# Surrogate-model predictions for known or invented materials (not first-principles results)

Q: What does ML-r²SCAN+U give for Ca4Fe4Sb2P5O26 (space group P1)?
A: The C<sub>44</sub> is 37 GPa.

Q: What does ML-r²SCAN give for Mg<sub>2</sub>Sc<sub>3</sub>ZnH<sub>15</sub> (space group P-62c, hexagonal)?
A: The electron effective mass m<sub>e</sub>* along the c direction is 1.0 m_0.